Estimated by a model fitted to DFT

formula & functional & remark & work of separation [J/m²] \\
\hline
orthorhombic PdGe(011) on top of hexagonal Cd(0001) & ML-r²SCAN+rVV10 & - & 1.44 \\
P-3m1 PdTe2(0001) on P63/mmc NiAs(10-11) & ML-r²SCAN+rVV10 & - & 1.31 \\
Pm-3m Ti3InN(110) on Fm-3m Au(100) & ML-r²SCAN+rVV10 & - & 4.01 \\
I4/mmm TiGa3(001) on F-43m AlP(110) & ML-r²SCAN+rVV10 & this method failed a lab check: work of separation & 1.82 \\
film of LiCoO2(0001) [R-3m] on Ba3P2O8(0001) [R-3m] & ML-r²SCAN+rVV10 & - & 1.57 \\
Pmmn RuB2(100) on P63/mmc Ti2AlN(0001) & ML-r²SCAN+rVV10 & - & 5.46 \\
Pm-3n Nb3Au(111) on I-42d CuPN2(110) & ML-r²SCAN+rVV10 & this method failed a lab check: work of separation & 3.61 \\
cubic HfW$_{2}$(100) on top of tetragonal Sr$_{3}$Ti$_{2}$O$_{7}$(001) & ML-r²SCAN+rVV10 & this method failed a lab check: work of separation & 2.09 \\
NbB(010) covered by Bi(0001) & ML-r²SCAN+rVV10 & this method has passed no lab check, and failed one on pairs that react & 1.67 \\
Cmcm TiSi2(021) on P-3m1 La2O3(01-11) & ML-r²SCAN+rVV10 & this method failed a lab check: work of separation & 1.33 \\
α-Pt$_{2}$Si(100) on top of rhombohedral RbSmO$_{2}$(10-11) & ML-r²SCAN+rVV10 & this method failed a lab check: work of separation & 0.64 \\
MgTiO$_{3}$(10−14) covered by Pt(001) & ML-r²SCAN+rVV10 & this method failed a lab check: a work of adhesion's change between two substrates & 1.19 \\
tetragonal MnPd(101) on top of monoclinic Zn$_{2}$V$_{2}$O$_{7}$(021) & ML-r²SCAN+rVV10 & this method failed a lab check: work of separation & 1.82 \\
TaN(10-10) [P-62m] on top of monoclinic LuNbO$_{4}$(110) & ML-r²SCAN+rVV10 & this method failed a lab check: work of separation & 2.3 \\
tetragonal Sn(101) on top of tetragonal CdGeAs$_{2}$(101) & ML-r²SCAN+rVV10 & this method failed a lab check: work of separation & 0.74 \\
Cmcm TiSi2(001) on P63mc CuI(10-10) & ML-r²SCAN+rVV10 & this method failed a lab check: work of separation & 1.14 \\
Pnma Ni2Si(001) on Fm-3m KCl(110) & ML-r²SCAN+rVV10 & this method failed a lab check: work of separation & 0.64 \\
L12 ThRh$_{3}$(110) on top of CsCl-type HoHg(110) & ML-r²SCAN+rVV10 & - & 3.66 \\
monoclinic Bi$_{2}$O$_{3}$(010) on top of tetragonal AgInSe$_{2}$(101) & ML-r²SCAN+rVV10 & - & 0.79 \\
monoclinic MoO$_{2}$(10-1) on top of oP$_{10}$-CrB$_{4}$(001) & ML-r²SCAN+rVV10 & - & 3.21 \\
cubic AuZn(111) on top of B$_{27}$-TiB(101) & ML-r²SCAN+rVV10 & - & 3.42 \\
cubic PtAl(110) on top of δ-Ni$_{2}$Si(100) & ML-r²SCAN+rVV10 & - & 3.63 \\
WC-type MoP(10-10) on top of tetragonal Pd$_{4}$Se(001) & ML-r²SCAN+rVV10 & - & 3.49 \\
tetragonal Pd$_{4}$Se(001) on top of cubic LuRh$_{2}$(100) & ML-r²SCAN+rVV10 & - & 4.68 \\